Machine-learning estimates, not calculations

When Pt3Sn(111) in contact with AlF3(11−20) is calculated with estimated r2SCAN+rVV10 (remark: this method failed a lab check: a work of adhesion's change between two substrates), the work of separation is 0.33 J/m^2.